# Approximate values from a learned model for possibly hypothetical materials (not simulated directly)

[ML-r²SCAN] Si18Y11.6La7.9O57.6N5 glass (remark: a learned potential made the glass): formation energy = -3.23 eV/atom